# Machine-learning estimates for materials that may not exist

| Compound | Symmetry | Case | Functional | Total moment difference (final − initial) [μ_B] |
|---|---|---|---|---|
| In4C5 | I4/m | neutral In vacancy (VIn), In-rich regime | ML-r2SCAN | 0.00 |
| BaNb4O11 | P6322 | neutral Nb vacancy, Nb-rich | ML-r2SCAN | 1.05 |